Estimated by a model fitted to DFT

compound, case, method, remark, position of the 0/-1 level above the VBM [eV]
θ-Al2O3, complex of a zinc atom occupying an aluminum site and a chlorine interstitial, ML-estimated HSE06, shallow levels aren't counted, 3.04